However they are worded, all statements below give machine-learned estimates of the named method's results, not calculations or measurements. Some random noise has been added.

For the Ir(111)/Nb2O5(110) stack with 13.6 atoms of Mg per square nanometre between the layers (remark: not checked against measurements), ML-predicted r²SCAN gives the separation energy per unit area (after relaxation, impurity kept on the side that minimizes the energy) as 2.4 J/m².
ML-predicted HSE06 puts the pair binding energy for neutral pair from neutral constituents (positive = bound) for the (Ag(i) + Ni(i)) complex in zinc-blende SiGe (ordered alloy) at 0.7 eV.
For the relaxed separation work for Cr(110) bonded to Ta-terminated tungsten carbide-type TaN(0001) with 4.0 atoms/nm² of B in between (remark: not checked against measurements), the ML-predicted r²SCAN value is 6.55 J/m².
We report the ML-predicted r²SCAN relaxed interfacial work of separation for Sb(0001) on Ta2O5(100) with O at a coverage of 0.43 ML where the two meet (remark: not checked against measurements) as 0.79 J/m².
Evaluating the relaxed work of separation (impurity left on the energetically preferred surface) for an overlayer of Pd(111) on SnO2(110) with a sheet density of 6.2e14 F atoms per cm² at the buried interface (remark: not checked against measurements) with ML-predicted r²SCAN gives 1.4 J/m².
The ML-predicted r²SCAN prediction for the dopant segregation energy (positive if the dopant prefers the semiconductor interior to every interface site) of Mg on a host lattice site sitting between the ZrGe2 film and the Ge(110) surface (remark: an idealized interface) is about -1.54 eV.
For the Cr(i)–Pd(i) center in θ-Al2O3 (C2/m, #12), the binding energy (positive if they attract) (between neutral defects) expected from ML-predicted HSE06 is 1.5 eV.
Checked the ML-predicted HSE06 binding energy of the complex (positive if bound) for neutral defects for a complex of silicon-site silver and zirconium-site niobium (Ag_Si–Nb_Zr) in zircon (ZrSiO4) and got 4.4 eV.
Using ML-predicted r2SCAN+rVV10, we find that the work of separation after relaxation for the Ir(001)-on-NaF(001) interface carrying Zr at 1/2 monolayer coverage (remark: this method failed a lab check: a work of adhesion's change between two substrates) is 0.93 J/m².
We report the ML-predicted HSE06 total complex binding energy (summed formation energies of the neutral constituents minus that of the neutral cluster) for a cluster of one Se and two As substituted next to a vacancy in diamond cubic Si (Fd-3m) as 6.0 eV.
The total association energy (energy released when the vacancy and all dopants come together, all species neutral) for a monovacancy with three N and one Zn substituted in its first shell in Ge, according to ML-predicted HSE06, is 5.70 eV.
With ML-predicted r2SCAN+rVV10, the relaxed work of separation (cost per unit area of detaching the film, with the impurity on the more favourable face) for Mo2N(001) covered first with 8.3 atoms of C per square nanometre and then with CuPd(110) (remark: this method has passed no lab check, and failed one on pairs that react) is about 1.21 J/m².
Note that the ML-predicted r²SCAN interfacial dopant segregation energy for Ga on a host lattice site at the interface between HfGe (FeB type) and Si(100) (remark: an idealized interface) is -0.95 eV.
Our ML-predicted r2SCAN+rVV10 estimate of the relaxed work of separation (cost per unit area of detaching the film, with the impurity on the more favourable face) for SrF2(111) covered first with an amount of Cl equivalent to 2/3 ML and then with Ta(110) (remark: this method failed a lab check: a work of adhesion's change between two substrates) is 0.4 J/m².
For Sr on Si's site next to interstitial Hf in ZrSiO4 (I41/amd), the E_b for neutral defects (energy released on pairing) at the ML-predicted HSE06 level of theory is 10.09 eV.
The value we adopt for the ML-predicted r2SCAN+rVV10 work of separation of LaB6(111) covered first with N at 3.4 atoms per nm² and then with Bi(0001) (remark: this method has passed no lab check, and failed one on pairs that react) is 0.4 J/m².
